All values below are estimates from a machine-learned model of what the named method would give, not calculations or measurements. Some random noise has been added.

This section concerns orthorhombic perovskite-type SrHfO3(001) covered first with a sheet density of 9.6e14 C atoms per cm² and then with Pt(001) (remark: not checked against measurements), whose interfacial work of separation (both surfaces relaxed, impurity retained by the one that binds it more strongly) in ML-estimated r2SCAN is 1.11 J/m2.
The ML-estimated r2SCAN+rVV10 data give the relaxed separation energy per unit area for a film of Nb(110) on orthorhombic perovskite-type LaScO3(010) with F at an areal density of 4.6 nm^-2 at the interface (remark: this method failed a lab check: a work of adhesion's change between two substrates) as 2.4 J/m².
For Rh(001) in contact with B-ended NbB2(0001) (aluminium diboride structure) across an interface containing 9.4e14 B atoms per square centimetre (remark: not checked against measurements), ML-estimated r2SCAN gives the relaxed work of separation (impurity left on the energetically preferred surface) as 2.2 J/m2.
When Sc(0001) on sinoite-type Si2N2O(110) with N at 13.9 atoms per nm² between them (remark: this method failed its lab check) is treated with ML-estimated r2SCAN+rVV10, the separation energy per unit area (after relaxation, impurity kept on the side that minimizes the energy) is 1.8 J/m².
The relaxed separation work (lower of the values for leaving the impurity on the film or on the substrate) for Al-ended V2AlC(0001) (211 MAX structure) covered first with 1.3e15 Cr atoms per square centimetre and then with Sr(111) (remark: this method has passed no lab check, and failed one on pairs that react), according to ML-estimated r2SCAN+rVV10, is 1.7 J/m2.
We report the ML-estimated r2SCAN relaxed adhesion energy (work per area to split the interface, minimized over which surface keeps the impurity) for Hf-ended SrHfO3(101) (orthorhombic perovskite structure) covered first with 1.2e15 atoms/cm² of O and then with Mo(110) (remark: not checked against measurements) as 1.0 J/m2.
Estimated relaxed separation work (lower of the values for leaving the impurity on the film or on the substrate) for Si3N4(0001) (β-silicon nitride structure) covered first with 1/2 ML of P and then with Pt(001) (remark: not checked against measurements) (ML-estimated r2SCAN): 0.70 J/m2.
[ML-estimated r2SCAN+rVV10] The interfacial work of separation (both surfaces relaxed, impurity retained by the one that binds it more strongly) for the interface between Re(0001) and Hf-ended orthorhombic perovskite-type SrHfO3(010) containing 2.0e14 O atoms per square centimetre (remark: this method failed a lab check: a work of adhesion's change between two substrates) is about 1.5 J/m².
The value we adopt for the ML-estimated r2SCAN+rVV10 work of adhesion (energy per area to part the interface into relaxed surfaces, leaving the impurity where the energy is lower) of an overlayer of Fe(110) on B-ended TiB2(0001) (aluminium diboride structure) with Cl at a dose of 6.3e14 cm^-2 at the buried interface (remark: this method has passed no lab check, and failed one on pairs that react) is 1.2 J/m².
We report the ML-estimated r2SCAN+rVV10 interfacial work of separation for NiAl(110) on VB(101) (CrB structure) with 0.08 ML of B where the two meet (remark: this method has passed no lab check, and failed one on pairs that react) as about 3.98 J/m2.
The work of separation after relaxation for a film of Al(001) on orthorhombic perovskite-type LaScO3(100) with F impurities at 7.7e14 cm⁻² at the interface (remark: not checked against measurements), according to ML-estimated r2SCAN, is 1.8 J/m².
ML-estimated r2SCAN+rVV10 work of adhesion (energy per area to part the interface into relaxed surfaces, leaving the impurity where the energy is lower) for Mo(110) in contact with AlPO4(10-12) (berlinite structure) across an interface containing H at a coverage of 3/4 ML (remark: this method failed a lab check: a work of adhesion's change between two substrates): 1.0 J/m2.
For Cu(001)/N-ended tungsten carbide-type TaN(10-12) with 2.2 atoms/nm² of C between film and substrate (remark: this method has passed no lab check, and failed one on pairs that react), ML-estimated r2SCAN+rVV10 gives the relaxed separation work as 2.0 J/m².
Result for an overlayer of NiAl(110) on LaAlO3(10-10) (rhombohedral perovskite structure) with C at an areal density of 9.3 nm^-2 at the buried interface (remark: not checked against measurements), ML-estimated r2SCAN level, interfacial work of separation: 0.67 J/m2.
For a layer of Pb(111) on a substrate of Zr-ended 211 MAX-type Zr2SnC(0001) with an amount of Mn equivalent to 0.43 ML sandwiched between them (remark: not checked against measurements), the relaxed work of adhesion expected from ML-estimated r2SCAN is 2.25 J/m².
